ML-r²SCAN+rVV10 with HSE06 band edges predicts that GaSe monolayer contacted by Cd(10-10) (remark: this method failed a lab check) has an Ec − EF at the interface of 0.73 eV.